{"formula": "hexagonal Zn₂MoMg₃", "sg": "P6₃/mmc, #194", "xc": "ML-r2SCAN", "elastic constant C44 [GPa]": 46.3}